Machine-learning estimates, not calculations

crystal; theory; remark; work of separation [J m⁻²]
ScPtSb (110) (F-43m) covered by NbB (010) (Cmcm); ML-predicted r²SCAN+rVV10; this method failed a lab check: work of separation; 3
CoO (100) (Fm-3m) covered by NdCd (100) (Pm-3m); ML-predicted r²SCAN+rVV10; this method failed a lab check: work of separation; 1.8
Ga7Te10 (01-12) (R32) covered by Cs2ZrCl6 (110) (Fm-3m); ML-predicted r²SCAN+rVV10; -; 0.3
Cr (100) (Im-3m) covered by Cr2AlC (10-10) (P63/mmc); ML-predicted r²SCAN+rVV10; -; 2.8